# Learned estimates of DFT results for real and hypothetical materials

Formula, Symmetry, Functional, Lowest plasmon [eV]
CaBa4Ge2, "C2/c, #15", ML-DFT (r2SCAN), 9
Al2AgPdTi2, "P-6m2, #187", ML-DFT (r2SCAN), 15
Ni3MgCa2Ge4, "P-4m2, #115", ML-DFT (r2SCAN), 15
La2AsAu4Ge3, P-4m2, ML-DFT (r2SCAN), 13
Sn5STe4, "I4/m, #87", ML-r²SCAN+rVV10, 14
Cu2Mg7, "P-3m1, #164", ML-DFT (r2SCAN), 11
Ba2Al12Cu7Ge2Ir3, "R3m, #160", ML-DFT (r2SCAN), 15
Zn3Au4PtLa2, "P-4m2, #115", ML-DFT (r2SCAN), 11
Fe4Si8Ir5Rh5, "Fmmm, #69", ML-DFT (r2SCAN), 22
Al7Pt16Er6, "Fm-3m, #225", ML-DFT (r2SCAN), 16
Mo2La6CO, "Fm-3m, #225", ML-DFT (r2SCAN), 10
Pt5CaSc6, "Immm, #71", ML-DFT (r2SCAN), 12
Co4CaGe2, "P4_2/mnm, #136", ML-DFT (r2SCAN), 16
CuPtSc2, "P-4, #81", ML-DFT (r2SCAN), 13
Mg6PdTe2, P-62m, ML-r²SCAN+rVV10, 13
Rh2Zn2ZrEr, "C2/m, #12", ML-DFT (r2SCAN), 14